According to ML-r²SCAN, Sr18La2Mg5Pd3 (space group Imm2) has a ħω_p of 1.46 eV.
According to ML-r²SCAN, Ta5Mn6AlCo (space group P1, No. 1) has a ħω_p of 1.80 eV.
At the ML-r²SCAN level, CoAuZn2 (space group P4/mmm, No. 123) shows a ħω_p of 5.03 eV.
At the ML-r²SCAN level, Hf2Ti2Al16Zn9Fe9 (space group P2/m, No. 10) shows a ħω_p of 2.00 eV.
At the ML-r²SCAN level, BaAl4In3Pd3 (space group P2, No. 3) shows a ħω_p of 3.61 eV.
According to ML-r²SCAN, LaTiIr2Ga (space group I-4m2) has a ħω_p of 3.50 eV.
According to ML-r²SCAN, Ta35Mo3Ru28W8 (space group P4/mmm) has a ħω_p of 3.96 eV.
According to ML-r²SCAN, ErRh3Si2 (space group C2/m, No. 12) has a ħω_p of 2.61 eV.